Rough figures, taken from calculations and perturbed at random

{"formula": "SiGe, ordered as zinc blende (the real alloy is random)", "case": "B at a site normally held by Si immediately neighbouring C substituting for Si", "xc": "approximate HSE06", "remark": "B_Si–C_Si(-1) can rearrange into a lower defect; B_Si(-1) can rearrange into a lower defect; C_Si(0) can rearrange into a lower defect", "defect-pair binding energy for B_Si(-1) + C_Si(0) → B_Si–C_Si(-1) [eV]": -0.27}
{"formula": "silicon", "case": "substitutional Pt on the Si site immediately neighbouring Bi occupying one Si site", "xc": "approximate HSE06", "remark": "Bi_Si–Pt_Si(-1) has rearranged away from the named sites", "binding energy of the complex formed via Bi_Si(0) + Pt_Si(-1) → Bi_Si–Pt_Si(-1) [eV]": 0.83}